Estimates for ideal, clean interfaces

α-Ti<sub>2</sub>Se(010)/rhombohedral Al<sub>4</sub>C<sub>3</sub>(0001) interface
functional: ML-estimated r²SCAN+rVV10
remark: this method failed a lab check: work of separation
separation work: 1.8 J m-2

orthorhombic PtGe(001)/hexagonal Si<sub>3</sub>N<sub>4</sub>(10-10) interface
functional: ML-estimated r²SCAN+rVV10
remark: this method failed a lab check: work of separation
separation work: 2.1 J m-2

L12 Ni<sub>3</sub>Si(111)/ReO3-type ScF<sub>3</sub>(100) interface
functional: ML-estimated r²SCAN+rVV10
remark: this method failed a lab check: work of separation
separation work: 0.4 J m-2

cubic Sc<sub>3</sub>InN(100)/rhombohedral Bi<sub>2</sub>GeTe<sub>4</sub>(0001) interface
functional: ML-estimated r²SCAN+rVV10
remark: this method failed a lab check: work of separation
separation work: 1.9 J m-2

antifluorite Na<sub>2</sub>Te(110)/cubic TiCoSb(110) interface
functional: ML-estimated r²SCAN+rVV10
separation work: 1 J m-2

hexagonal Sr(0001)/monoclinic SrBi<sub>2</sub>O<sub>4</sub>(100) interface
functional: ML-estimated r²SCAN+rVV10
remark: this method failed a lab check: work of separation
separation work: 0.5 J m-2

orthorhombic Ta<sub>5</sub>B<sub>6</sub>(010)/cubic V<sub>3</sub>Ge(110) interface
functional: ML-estimated r²SCAN+rVV10
separation work: 6.2 J m-2

P21/m MoTe2(001) on Fm-3m Co(100)
functional: ML-estimated r²SCAN+rVV10
separation work: 1.4 J m-2

B2 PrHg(110)/cubic KCl(110) interface
functional: ML-estimated r²SCAN+rVV10
remark: this method failed a lab check: work of separation
separation work: 0.4 J m-2

body-centered cubic Na(110)/rhombohedral Cs<sub>2</sub>O(0001) interface
functional: ML-estimated r²SCAN+rVV10
remark: this method failed a lab check: work of separation
separation work: 0.2 J m-2

tetragonal TiAl(110)/cubic MgTe<sub>2</sub>(110) interface
functional: ML-estimated r²SCAN+rVV10
remark: this method failed a lab check: work of separation
separation work: 1.8 J m-2

CuPd(110) coating on C54-type TiSi<sub>2</sub>(001)
functional: ML-estimated r²SCAN+rVV10
remark: this method has passed no lab check, and failed one on pairs that react
ideal work of separation (W<sub>sep</sub>): 3.8 J m-2

face-centered cubic Pb(110)/rhombohedral RbIO<sub>3</sub>(11-20) interface
functional: ML-estimated r²SCAN+rVV10
remark: this method failed a lab check: work of separation
separation work: 0.4 J m-2

tetragonal CoPt(100)/monoclinic Ni<sub>3</sub>Sn<sub>4</sub>(001) interface
functional: ML-estimated r²SCAN+rVV10
separation work: 3.3 J m-2

tetragonal Mo<sub>5</sub>Ge<sub>3</sub>(101)/oP<sub>10</sub>-CrB<sub>4</sub>(001) interface
functional: ML-estimated r²SCAN+rVV10
separation work: 4 J m-2

half-Heusler TmNiSb(110)/half-Heusler HoNiSb(110) interface
functional: ML-estimated r²SCAN+rVV10
separation work: 2.9 J m-2

Pm-3m ScPt3(110) on F-43m CuBr(110)
functional: ML-estimated r²SCAN+rVV10
remark: this method failed a lab check: work of separation
separation work: 1.7 J m-2

orthorhombic YGe<sub>3</sub>(001)/tetragonal Ba<sub>2</sub>Nb<sub>5</sub>O<sub>9</sub>(001) interface
functional: ML-estimated r²SCAN+rVV10
separation work: 1.1 J m-2

hexagonal Pt<sub>2</sub>Ge(10-10)/trigonal CaMg<sub>2</sub>As<sub>2</sub>(10-11) interface
functional: ML-estimated r²SCAN+rVV10
remark: this method failed a lab check: work of separation
separation work: 1.7 J m-2

NaCl-type TbAs(100)/face-centered cubic Pt(100) interface
functional: ML-estimated r²SCAN+rVV10
separation work: 3.2 J m-2

H-phase Ti<sub>2</sub>AlN(0001)/NaCl-type ThP(100) interface
functional: ML-estimated r²SCAN+rVV10
separation work: 2.9 J m-2

FeB-type TiB(101)/D0a Cu<sub>3</sub>Al(100) interface
functional: ML-estimated r²SCAN+rVV10
separation work: 3.5 J m-2

P41212 Ti5Si4(001) on P42/m PdS(001)
functional: ML-estimated r²SCAN+rVV10
remark: this method failed a lab check: work of separation
separation work: 3.6 J m-2

fcc Cu(100)/orthorhombic Y<sub>3</sub>Ge<sub>5</sub>(001) interface
functional: ML-estimated r²SCAN+rVV10
separation work: 2.4 J m-2

cubic YbHg(111)/bcc Cs(100) interface
functional: ML-estimated r²SCAN+rVV10
separation work: 0.8 J m-2

tetragonal Sn(100)/cubic Co<sub>3</sub>O<sub>4</sub>(111) interface
functional: ML-estimated r²SCAN+rVV10
remark: this method failed a lab check: work of separation
separation work: 2.1 J m-2

tetragonal Ca<sub>4</sub>Sb<sub>2</sub>O(001)/tetragonal BaHfN<sub>2</sub>(001) interface
functional: ML-estimated r²SCAN+rVV10
separation work: 0.5 J m-2

La(001) coating on Al-terminated LiAlO<sub>2</sub>(101)
functional: ML-estimated r²SCAN+rVV10
remark: this method failed a lab check: a work of adhesion's change between two substrates
ideal work of separation (W<sub>sep</sub>): 2 J m-2

fluorite-type DyH<sub>2</sub>(111)/rhombohedral Sb(0001) interface
functional: ML-estimated r²SCAN+rVV10
separation work: 0.9 J m-2

cubic HfRu(110)/D03-ordered Fe<sub>3</sub>Al(100) interface
functional: ML-estimated r²SCAN+rVV10
separation work: 3.7 J m-2

tetragonal HgCdTe<sub>2</sub>(001) [zincblende (100)]/chalcopyrite MgGeP<sub>2</sub>(110) interface
functional: ML-estimated r²SCAN+rVV10
separation work: 0.4 J m-2

Be(0001) on Mo2C(101) (ζ-Fe2N structure)
functional: ML-estimated r²SCAN+rVV10
remark: this method has passed no lab check, and failed one on pairs that react
ideal work of separation (W<sub>sep</sub>): 3.6 J m-2